To the reader: each result here is what a machine-learned model estimates the named functional would give, not a calculation or measurement. Some random noise has been added.

For a system consisting of the Hf interstitial added to a dopant-vacancy complex of composition SbV in silicon, the ML-estimated HSE06 trapping energy (energy released when the neutral cluster binds one more neutral interstitial) is 3.30 eV.
The value we adopt for the ML-estimated HSE06 association energy (energy released on pairing, with all species neutral) of a single Zn interstitial in the first coordination shell of Ru on the Si sublattice in SiGe, ordered as zinc blende (the real alloy is random) is about 1.7 eV.
The ML-estimated HSE06 number for the pair binding energy (energy of the isolated neutral defects minus that of the neutral pair) of SiGe, ordered as zinc blende (the real alloy is random) containing the Si monovacancy and Nb at an interstitial site as nearest neighbours is 2.6 eV.
For an interstitial Co atom paired with Be on the Ge sublattice at nearest-neighbour distance in germanium, the defect-pair binding energy (all species neutral, positive for attraction) at the ML-estimated HSE06 level of theory is about 1.3 eV.
The ML-estimated HSE06 functional places the incremental binding energy (separate cluster and interstitial minus the combined complex, all neutral) for an extra Fe atom between lattice sites added to the Te3V cluster in Si (Fd-3m) at 1.1 eV.
The predicted defect-defect binding energy for the nearest-neighbour configuration of a single Ag atom replacing Si and an interstitial Al atom in silicon (remark: all defects neutral), using ML-estimated HSE06, is 2.2 eV.
In the ML-estimated HSE06 description of one Na atom in an interstitial position and the Ti_i defect side by side in Si (Fd-3m), the binding energy (drop in energy from two distant neutral defects to one neutral pair) is 0.6 eV.
Entry for one Zn atom in an interstitial position attached to a vacant site bordered by two As in substitutional positions in Ge: ML-estimated HSE06 trapping energy (energy released when the neutral cluster binds one more neutral interstitial) = 4.0 eV.
For one Ta atom in an interstitial position trapped by the Al4V complex in Si (remark: all defects neutral), the interstitial trapping energy at the ML-estimated HSE06 level of theory is 2.0 eV.
ML-estimated HSE06 | Y on the Ge sublattice with one S atom in place of a host Si atom as its nearest neighbour in SiGe | pairing energy (isolated neutral defects minus neutral pair, positive if bound) | 2.7 eV
ML-estimated HSE06 puts the total neutral-cluster binding energy for a vacancy with one In and three C on neighbouring lattice sites in Si at about 3.0 eV.
With the ML-estimated HSE06 functional, the pair binding energy (energy of the isolated neutral defects minus that of the neutral pair) for Nb on a host lattice site and La on a host lattice site on neighbouring sites in germanium works out to 2.8 eV.
Within the ML-estimated HSE06 approximation, the defect binding energy (pair and separate parts all uncharged, positive means bound) for a pair of adjacent defects in Ge (Fd-3m) comprising one Fe atom in an interstitial position and vanadium occupying one Ge site takes the value 1.6 eV.
Within the ML-estimated HSE06 approximation, the binding energy (drop in energy from two distant neutral defects to one neutral pair) for Mn occupying one Ge site immediately neighbouring the Cu interstitial in germanium takes the value 2.1 eV.
In this work, the binding energy (cost of moving the two defects far apart, all species neutral) for a single Pt interstitial and one Au atom in an interstitial position in adjacent positions in the Ge lattice at the ML-estimated HSE06 level is about 1.20 eV.
